Task: estimate the ML-r2SCAN+rVV10 result for amorphous As16Ti19Si6Se59 (remark: a learned potential made the glass).
Answer: ΔE_form -0.60 eV per atom

Task: estimate the ML-DFT (r2SCAN) result for AcEuY2Si4O14 (space group C2, monoclinic).
Answer: εs 11.3